Surrogate-model predictions

Q: What does ML-predicted r2SCAN+rVV10 give for SrPd₂(110) on top of orthorhombic CaSnO₃(100) (remark: this method failed a lab check: work of separation)?
A: The work of separation per unit area is 2 J/m².

Q: What does ML-predicted r2SCAN+rVV10 give for Fm-3m Ag(110) on I-42d CuAlSe2(101) (remark: this method failed a lab check: work of separation)?
A: The work of separation per unit area is 0.9 J/m².

Q: What does ML-predicted r2SCAN+rVV10 give for Fe₃Al₂Si₄(010) on top of AlSb(110) (remark: this method failed a lab check: work of separation)?
A: The work of separation per unit area is 1.7 J/m².

Task: estimate the ML-predicted r2SCAN+rVV10 result for Au(111) on top of PdCu₃(100).
Answer: work of separation per unit area 3.2 J/m²

Q: What does ML-predicted r2SCAN+rVV10 give for trigonal La₂O₃(0001) on top of Nd₂O₂S(0001)?
A: The work of separation per unit area is 2.1 J/m².

Task: estimate the ML-predicted r2SCAN+rVV10 result for TiRe(111) on top of ThRh₃(111).
Answer: work of separation per unit area 4.3 J/m²

Task: estimate the ML-predicted r2SCAN+rVV10 result for Fm-3m Pd(111) on R-3m Y2C(0001).
Answer: work of separation per unit area 4.4 J/m²

Task: estimate the ML-predicted r2SCAN+rVV10 result for PtSn(101̄1) on top of NiMnSb(100).
Answer: work of separation per unit area 2.9 J/m²

Task: estimate the ML-predicted r2SCAN+rVV10 result for Cmce Ba5Sb4(201) on Fm-3m KCl(100).
Answer: work of separation per unit area 0.4 J/m²

Task: estimate the ML-predicted r2SCAN+rVV10 result for Pm-3n Cr3Si(111) on Fm-3m Ir(100).
Answer: work of separation per unit area 5.9 J/m²

Q: What does ML-predicted r2SCAN+rVV10 give for NbAu₂(101̄1) on top of BaO₂(110) (remark: this method failed a lab check: work of separation)?
A: The work of separation per unit area is 1.9 J/m².

Task: estimate the ML-predicted r2SCAN+rVV10 result for HfSiS(001) on top of NaH(100) (remark: this method failed a lab check: work of separation).
Answer: work of separation per unit area 0.3 J/m²

Q: What does ML-predicted r2SCAN+rVV10 give for Mg(0001) on top of BaCu₂Se₂(101) (remark: this method failed a lab check: work of separation)?
A: The work of separation per unit area is 1.1 J/m².

Task: estimate the ML-predicted r2SCAN+rVV10 result for TiGa₃(112) on top of Ho₂O₃(100) (remark: this method failed a lab check: work of separation).
Answer: work of separation per unit area 1.2 J/m²

Task: estimate the ML-predicted r2SCAN+rVV10 result for Ru(101̄0) on top of Au₂O₃(110) (remark: this method failed a lab check: work of separation).
Answer: work of separation per unit area 4.1 J/m²

Task: estimate the ML-predicted r2SCAN+rVV10 result for Fm-3m ScN(100) on Pm-3m RbAu(110).
Answer: work of separation per unit area 0.6 J/m²

Task: estimate the ML-predicted r2SCAN+rVV10 result for SiTe₂(0001) on top of Nb₃Se₄(101̄0).
Answer: work of separation per unit area 1.3 J/m²

Task: estimate the ML-predicted r2SCAN+rVV10 result for Nb₂AlC(0001) on top of TbNiSb(100) (remark: this method failed a lab check: work of separation).
Answer: work of separation per unit area 3.2 J/m²

Task: estimate the ML-predicted r2SCAN+rVV10 result for Ni₃Se₂(011̄2) on top of Ti₃Se₄(101̄0).
Answer: work of separation per unit area 1.3 J/m²

Task: estimate the ML-predicted r2SCAN+rVV10 result for BaAu₂O₄(112) on top of Rb₂ZnCl₄(001).
Answer: work of separation per unit area 0.7 J/m²

Task: estimate the ML-predicted r2SCAN+rVV10 result for Cr₃C₂(001) on top of HgI₂(001) (remark: this method failed a lab check: work of separation).
Answer: work of separation per unit area 1.6 J/m²

Q: What does ML-predicted r2SCAN+rVV10 give for cubic C(111) on top of ScPtSb(110)?
A: The work of separation per unit area is 3.4 J/m².

Q: What does ML-predicted r2SCAN+rVV10 give for BaGeF₆(011̄2) on top of RbAlF₄(111)?
A: The work of separation per unit area is 0.6 J/m².

Task: estimate the ML-predicted r2SCAN+rVV10 result for In(110) on top of Ag₂SeO₄(011) (remark: this method failed a lab check: work of separation).
Answer: work of separation per unit area 1.1 J/m²